Predictions of a model fitted to DFT (not first-principles results)

* CaMgP2O7 in P-1, Cl replacing O (Cl_{O}): ML-r2SCAN with HSE06 band edges (remark: further charges may be stable) (0/+1) thermodynamic transition level above the valence band edge 4.8 eV